Estimated by a model fitted to DFT

| Formula | Symmetry | System | Method | Remark | Result |
|---|---|---|---|---|---|
| BN | F-43m | C on B's site next to interstitial K | surrogate HSE06 hybrid DFT | shallow levels aren't counted | (+2/0) CTL above the VBM 3.78 eV |
| rutile SnO2 | P42/mnm | Al on Sn's site next to B on Sn's site | ML-estimated HSE06 hybrid DFT | shallow levels aren't counted | (0/-1) CTL above the VBM 1.31 eV |
| alpha-Al2O3 | R-3c, #167 | F-Fe pair (F(O)–Fe(Al)) | ML-HSE06 hybrid DFT | shallow levels aren't counted | (+1/0) CTL above the VBM 3.53 eV |
| ferroelectric orthorhombic HfO2 | - | complex formed by Lu replacing Hf and a vanadium interstitial defect | surrogate HSE06 hybrid DFT | shallow levels aren't counted | (+2/+1) CTL above the VBM 2.76 eV |
| wurtzite GaN | P6_3mc, #186 | C-Ga pair (C(i)–Ga(i)) | surrogate HSE06 hybrid DFT | shallow levels aren't counted | (+3/+2) CTL above the VBM 1.1 eV |
| 4H-SiC | - | Cl-P pair (Cl(Si)–P(Si)) | estimated HSE06 hybrid DFT | shallow levels aren't counted | (+2/+1) CTL above the VBM 1.73 eV |
| quartz (SiO2) | P3_221, #154 | P-Te pair (P(O)–Te(O)) | ML-HSE06 hybrid DFT | shallow levels aren't counted | (+3/+2) CTL above the VBM 0.55 eV |
| beta-Si3N4 | - | C-Cr pair (C(Si)–Cr(i)) | surrogate HSE06 hybrid DFT | shallow levels aren't counted | (-1/-2) CTL above the VBM 4.62 eV |
| monoclinic ZrO2 | P2_1/c, #14 | S-W pair (S(O)–W(Zr)) | ML-predicted HSE06 hybrid DFT | shallow levels aren't counted | (+2/+1) CTL above the VBM 2.95 eV |
| zinc-blende GaP | F-43m, #216 | B-Sr pair (B(Ga)–Sr(Ga)) | ML-predicted HSE06 hybrid DFT | shallow levels aren't counted | (0/-1) CTL above the VBM 0.45 eV |
| rock-salt MgO | - | Sc-Sr pair (Sc(Mg)–Sr(Mg)) | ML-estimated HSE06 hybrid DFT | shallow levels aren't counted | (+1/0) CTL above the VBM 6.18 eV |
| rutile TiO2 | P42/mnm | Al on Ti's site next to Sc on Ti's site | ML-predicted HSE06 hybrid DFT | shallow levels aren't counted | (+1/0) CTL above the VBM 0.36 eV |